{"compound": "3C-SiC (110)/palladium monotelluride interface", "method": "ML-r2SCAN with HSE06 band edges", "remark": "this method failed a lab check", "n-type Schottky barrier height [eV]": 0.55}